ML estimates for real and hypothetical materials (not calculations):

Calculations on tetragonal intermetallic CrCoPt<sub>2</sub> in P4/mmm, no. 123 with ML-r²SCAN yield a resistivity ρ at 300 K of 9 μΩ·cm. Calculations on tetragonal Cs<sub>2</sub>Ga<sub>15</sub>C<sub>18</sub>Se<sub>3</sub> in P4/mmm, no. 123 with ML-r²SCAN yield a resistivity ρ at 300 K of 28 μΩ·cm. Calculations on Ti3ReN in Pbcn with ML-r²SCAN yield a resistivity ρ at 300 K of 67 μΩ·cm. With ML-GGA-PBEsol, we obtain for tetragonal Sr<sub>8</sub>SiTe<sub>3</sub>Pd<sub>8</sub> in P4/mmm, no. 123 a resistivity ρ at 300 K of 42 μΩ·cm.